P42/mnm ZnF2(101) on P-4m2 AlInAs2(001) [zincblende (100)] | ML-r2SCAN+rVV10 with HSE06 band edges | conduction offset (film less substrate) 0.3 eV
BaClF in P4/nmm, at 300 K | ML-r2SCAN+rVV10 | heat capacity weighted anharmonic linewidth percent of frequency 2.7
CsRb4Br5 in Immm, No. 71 | ML-r2SCAN+rVV10 shifted to the HSE06 gap | onset of direct absorption at 1 per μm 5.5 eV
Cs2Y2SeS3 in P3m1, No. 156, T = 300 K | ML-r²SCAN | median speed (heat carriers) 2.0 km/s